Neural-network predictions for possibly hypothetical materials:

Crystal	Space group	System	Theory	Remark	E(+/0) - E<sub>VBM</sub> [eV]
HgGa<sub>4</sub>As<sub>4</sub>S	No. 160	Ga<sub>Hg</sub>	ML-HSE06	further charges may be stable	1.11